Q: What does ML-r²SCAN+rVV10 give for Nb-Mg-Y-O-N glass (cation ratio Nb:Mg:Y = 82:16:2, N/(N+O) = 0.53) (remark: a learned potential made the glass)?
A: The density is 4.92 g/cm³.

Q: What does ML-r²SCAN+U+rVV10 give for a (010)-oriented surface of PbCuBr$_6$ (space group P$\bar{1}$)?
A: The ionization energy is 7.15 eV.

Q: What does ML-r²SCAN+rVV10 give for SiYCaO$_x$ glass (Si:Y:Ca = 58:37:5) (remark: a learned potential made the glass)?
A: The density is 3.55 g/cm³.

Task: estimate the ML-r²SCAN and r²SCAN+rVV10 result for Zn$_3$LaInS$_6$ (space group R$\bar{3}$c).
Answer: static dielectric constant 13.3

Q: What does ML-HSE give for YScO3 (space group Pnma)?
A: The electronic permittivity is 4.04.

Task: estimate the ML-r²SCAN+rVV10 result for Ba$_6$Ra$_3$Y$_4$Sc$_8$O$_{27}$ (space group P1).
Answer: hole mass 3.3 m_e

Task: estimate the ML model of a dielectric-dependent hybrid with spin–orbit coupling result for the junction between AgTaO$_3$ and BiSc$_{0.75}$Al$_{0.25}$O$_3$, pseudomorphic on KNbO$_3$(001) (remark: this method failed a lab check).
Answer: hole barrier from the first layer into the second -0.24 eV

Task: estimate the ML-r²SCAN+rVV10 result for B:H glass (18 at.% H, ρ = 1.886 g/cm³) (remark: a learned potential made the glass).
Answer: formation energy 0.17 eV/atom

Task: estimate the ML-r²SCAN+rVV10 result for a film of La(0001) [P6$_3$/mmc] on BaTiF$_6$(01$\bar{1}$2) [R$\bar{3}$m] (remark: this method failed a lab check).
Answer: work of separation 1.17 J/m²

Q: What does ML-r²SCAN give for a (10$\bar{1}$1)-oriented surface of Cu$_2$Sn$_3$ (space group P6$_3$/mmc)?
A: The surface energy is 0.67 J/m².

Q: What does ML-r²SCAN give for a (111)-oriented surface of YTaO$_4$ (yttrium tantalate) (space group P4/nbm)?
A: The surface energy is 1.10 J/m².

Task: estimate the ML-r²SCAN result for oxygen in aluminum at 700 K.
Answer: free energy of segregation to grain boundaries -0.31 eV

Q: What does ML-r²SCAN+rVV10 give for KCuAgAuSe2 (space group Cc)?
A: The formation energy is -0.45 eV per atom.

Task: estimate the ML-r²SCAN result for Cd$_2$GaCuSe$_2$S$_2$ (space group P$\bar{1}$) (at a temperature of 300 K).
Answer: isotopically pure lattice thermal conductivity 2.57 W/(m K)

Q: What does ML-r²SCAN+rVV10 give for Ag2ZnI4 (space group Pnma)?
A: The electron effective mass is 0.272 electron masses.

Task: estimate the ML-r²SCAN+rVV10 result for Sb–P–Te glass (36 at.% Sb, 36 at.% P and 28 at.% Te) (remark: a learned potential made the glass).
Answer: formation energy 0.09 eV/atom

Task: estimate the ML-r²SCAN+rVV10 result for Be$_3$Cd$_3$SnTeO$_{10}$ (space group Pnna).
Answer: electron effective mass 0.53 electron masses

Task: estimate the ML-HSE06 with spin–orbit coupling result for the junction between Mg$_{0.5}$Hg$_{0.5}$Te and Cd$_{0.5}$Hg$_{0.5}$Te, pseudomorphic on CdTe(001) (remark: this method failed a lab check).
Answer: hole barrier from the first layer into the second -0.30 eV

Q: What does ML-r²SCAN+rVV10 with HSE06 band edges give for the TiAl$_3$(112) [I4/mmm]/Au$_2$O$_3$(110) [Fdd2] interface (remark: this method failed a lab check)?
A: The electron barrier is 1.07 eV.

Q: What does ML-r²SCAN give for HfNbRuIr (space group F-43m)?
A: The plasma frequency is 4.96 eV.

Task: estimate the ML-HSE result for C8H24AsGaSb2 (space group P-1).
Answer: estimated band gap 3.86 eV

Task: estimate the ML-r²SCAN with HSE06 band edges result for a Mg$_\text{Ge}$ center in Mg$_3$Ge$_4$TeSe$_6$S$_{16}$ (space group P1) (remark: further charges may be stable).
Answer: transition level above valence band (0/-1) 0.80 eV

Q: What does ML-r²SCAN give for SrRuSn$_4$ (space group I4/mcm)?
A: The plasma frequency is 2.03 eV.

Task: estimate the ML-r²SCAN result for the S_Ge–Ge_S double antisite in Ge$_5$S$_4$ (space group P$\bar{4}$3m) (charge: 0).
Answer: energy to exchange two nearby atoms 2.22 eV